Estimates for ideal, clean interfaces

surrogate r2SCAN+rVV10 predicts that I4/m Nb5Se4(110) on I4/mmm Pt2Si(101) has an interface separation energy of 1.55 J m-2.